Estimates for ideal, clean interfaces

| Crystal | Method | Remark | Work of separation [J/m²] |
|---|---|---|---|
| YCu5(0001) (P6/mmm)/Ti2C(100) (Fd-3m) | surrogate r2SCAN+rVV10 | - | 2.9 |
| CoS2(100) (Pa-3)/MnSb(10-10) (P63/mmc) | surrogate r2SCAN+rVV10 | - | 1.4 |
| Pnnm Pd2B(010) on Pnma YScO3(001) | surrogate r2SCAN+rVV10 | this method failed a lab check: work of separation | 1.5 |
| C2/m Pt3Si(11-1) on R-3m Ba3P2O8(0001) | surrogate r2SCAN+rVV10 | this method failed a lab check: work of separation | 0.8 |
| HfO2(101) (P42/nmc)/BaO2(110) (I4/mmm) | surrogate r2SCAN+rVV10 | - | 0.8 |
| Mg(0001) on YB-ended YB2(11−21) (aluminium diboride structure) | surrogate r2SCAN+rVV10 | this method has passed no lab check, and failed one on pairs that react | 1.8 |
| Ag(111) on a Si-terminated W5Si3-structured W5Si3(110) substrate | surrogate r2SCAN+rVV10 | this method has passed no lab check, and failed one on pairs that react | 2.1 |
| R-3m LiPb(10-11) on R-3m CaCN2(01-12) | surrogate r2SCAN+rVV10 | this method failed a lab check: work of separation | 0.9 |
| Ca3WO6(010) (P21/c)/CuGaSe2(110) (I-42d) | surrogate r2SCAN+rVV10 | - | 1.1 |
| Ni3Ge(110) (Pm-3m)/LiPd(10-11) (P-6m2) | surrogate r2SCAN+rVV10 | - | 3.2 |
| P42/mnm TaO2(100) on P63/mmc CuS(0001) | surrogate r2SCAN+rVV10 | - | 0.5 |
| Ti3O(10-11) (P-31c)/K3AuO(110) (Pm-3m) | surrogate r2SCAN+rVV10 | this method failed a lab check: work of separation | 2 |